Within ML-DFT-r2SCAN, a (110)-oriented surface of Tl2SnO3 (Cmcm, No. 63) is found to have an E_surf of 0.21 J m-2.